## monoclinic La₅C₃As (space group P2₁/m, #11)
ML-r²SCAN results
cohesive energy: 5.65 eV per atom

## tetragonal Tl₄In₄(BH₄)I₇ (space group I4/mmm, #139)
ML-r2SCAN+rVV10 results
cohesive energy: 2.71 eV per atom